Approximate values from a learned model for real and hypothetical materials:

ML-r2SCAN+rVV10 gives LiMg3Te3P15 (Pc) an electron effective mass of 0.7 electron masses.